crystal & space group & theory & mean electron mass [electron masses] \\
\hline
SrAl2As2O7 & R32 & ML-r2SCAN & 1.58 \\
Cl$_3$CsLi$_2$ & Immm, orthorhombic & ML-r2SCAN+rVV10 & 0.49 \\
CsF$_8$I & P4/nmm, tetragonal & ML-r2SCAN & 1.38 \\
Cr$_2$O$_6$Se & P4$_2$/mnm, tetragonal & ML-r2SCAN & 1.07 \\
AlGeS & R-3m & ML-r2SCAN+rVV10 & 0.53 \\
AgH$_6$InK$_2$ & P1, triclinic & ML-r2SCAN & 0.62 \\
Br$_6$Cs$_2$LiPu & Fm-3m, cubic & ML-r2SCAN+rVV10 & 20.6 \\
Cu$_9$K$_3$O$_8$S$_4$W$_3$ & P-1, triclinic & ML-r2SCAN & 1.48 \\
ordered Ga$_{0.75}$Al$_{0.25}$Sb & I-42m, tetragonal & ML-r2SCAN & 0.098 \\
Ca$_2$LiO$_4$Tl & I4/mmm, tetragonal & ML-r2SCAN+rVV10 & 0.35 \\
Ca2(O2)Cl2 & C2/m & ML-r2SCAN & 1.79 \\
GeRaSe$_3$ & P2$_1$/c, monoclinic & ML-HSE06 with spin-orbit coupling where it matters, over all directions & 0.84 \\
B$_2$La$_2$O$_2$Se$_3$ & P-1, triclinic & ML-r2SCAN & 1.08 \\
Ge$_2$K$_3$O$_7$Y & P6$_3$/mmc, hexagonal & ML-r2SCAN & 0.50 \\
Sr6CuRu2O12 & P1 & ML-r2SCAN & 12.0 \\
BeH$_7$KOs & P2$_1$, monoclinic & ML-r2SCAN & 1.42 \\
Cu2Zr2O5 & P-1 & ML-r2SCAN & 1.39 \\
ZnGaPTe & Pnn2 & ML-r2SCAN & 0.214 \\
Cs$_2$HgSe$_4$Zn$_2$ & C2/m, monoclinic & ML-r2SCAN+rVV10 & 0.31 \\
K$_3$SbTe$_6$Y$_2$ & C2/m, monoclinic & ML-r2SCAN+rVV10 & 0.84 \\
Ba$_2$CaNSb & P2$_1$, monoclinic & ML-r2SCAN+rVV10 & 0.41 \\
O$_{21}$Sm$_4$Tb$_2$Ti$_6$ & Fd-3m, cubic & ML-r2SCAN+rVV10 & 1.48 \\
CsSc2O2N7 & C2/c & ML-r2SCAN+U+rVV10 & 2.9 \\
Fe4Se3S & P4mm & ML-r2SCAN+rVV10 & 3.7 \\